YNi2Al5 [I4/mmm] by ML-r2SCAN → product of electrical resistivity ρ and carrier mean free path λ 13.2 ×10⁻¹⁶ Ω m²
GaPtZr [P-62m] by ML-r2SCAN → product of electrical resistivity ρ and carrier mean free path λ 29.9 ×10⁻¹⁶ Ω m²
In13Nb5 [Cmmm] by ML-r2SCAN → product of electrical resistivity ρ and carrier mean free path λ 34.5 ×10⁻¹⁶ Ω m²
Cr12Mn3RuSc3 [Cmcm] by ML-r2SCAN → product of electrical resistivity ρ and carrier mean free path λ 34.0 ×10⁻¹⁶ Ω m²
BiPt2V [P4/mmm] by ML-r2SCAN → product of electrical resistivity ρ and carrier mean free path λ 14.5 ×10⁻¹⁶ Ω m²
AgCuPd10S2 [P-6m2] by ML-r2SCAN → product of electrical resistivity ρ and carrier mean free path λ 16.7 ×10⁻¹⁶ Ω m²
Co2Cu3Rh4Zr6 [I4/mcm] by ML-r2SCAN → product of electrical resistivity ρ and carrier mean free path λ 23.5 ×10⁻¹⁶ Ω m²
Ca19GePt18 [C2/m] by ML-r2SCAN → product of electrical resistivity ρ and carrier mean free path λ 35.3 ×10⁻¹⁶ Ω m²
Ru5Sn4Zn [P42/mmc] by ML-r2SCAN → product of electrical resistivity ρ and carrier mean free path λ 14.9 ×10⁻¹⁶ Ω m²
TiFeTlCu [Pmmm] by ML-r2SCAN → product of electrical resistivity ρ and carrier mean free path λ 14.6 ×10⁻¹⁶ Ω m²
In15La2Pd2Sc3Zr18 [I-4] by ML-r2SCAN → product of electrical resistivity ρ and carrier mean free path λ 36.8 ×10⁻¹⁶ Ω m²
Nb6GaSn [Pm-3] by ML-r2SCAN → product of electrical resistivity ρ and carrier mean free path λ 9.6 ×10⁻¹⁶ Ω m²
MnSn8Y4 [Pmm2] by ML-r2SCAN → product of electrical resistivity ρ and carrier mean free path λ 27.3 ×10⁻¹⁶ Ω m²
La5IrIn4 [P4/mmm] by ML-r2SCAN → product of electrical resistivity ρ and carrier mean free path λ 21.9 ×10⁻¹⁶ Ω m²
La5N6Ta [C2/m] by ML-r2SCAN → product of electrical resistivity ρ and carrier mean free path λ 22.6 ×10⁻¹⁶ Ω m²
CoNi6Rh2 [C2/m] by ML-r2SCAN → product of electrical resistivity ρ and carrier mean free path λ 8.9 ×10⁻¹⁶ Ω m²
La2NiZn3Ga4 [P-4m2] by ML-r2SCAN → product of electrical resistivity ρ and carrier mean free path λ 14.6 ×10⁻¹⁶ Ω m²
Cl2MoZr6 [P2] by ML-r2SCAN → product of electrical resistivity ρ and carrier mean free path λ 34.5 ×10⁻¹⁶ Ω m²
Cr4GeLa2P3 [Ama2] by ML-r2SCAN → product of electrical resistivity ρ and carrier mean free path λ 39.1 ×10⁻¹⁶ Ω m²
CrCu2O4 [Fd-3m] by ML-r2SCAN+U → product of electrical resistivity ρ and carrier mean free path λ 51.3 ×10⁻¹⁶ Ω m²
AuCaSn4 [Cmcm] by ML-r2SCAN → product of electrical resistivity ρ and carrier mean free path λ 16.5 ×10⁻¹⁶ Ω m²
La3Ag9Zn2 [P-6m2] by ML-r2SCAN → product of electrical resistivity ρ and carrier mean free path λ 18.0 ×10⁻¹⁶ Ω m²
Ca2Mg4Sc [P42/mnm] by ML-r2SCAN → product of electrical resistivity ρ and carrier mean free path λ 19.6 ×10⁻¹⁶ Ω m²
Y3PC3 [Cmcm] by ML-r2SCAN → product of electrical resistivity ρ and carrier mean free path λ 35.5 ×10⁻¹⁶ Ω m²